At the ML-r2SCAN+rVV10 with HSE06 band edges level, a Sn(100) [I4_1/amd] contact on AlF3(0001) [R-3c] (remark: this method failed a lab check) shows an electron barrier of 2.43 eV.